Estimated by a model fitted to DFT

formula & method & work of separation [J/m²] \\
\hline
I4/mmm KrF2(101) on P-3m1 La2O2S(01-11) & ML-predicted r²SCAN+rVV10 & 1.28 \\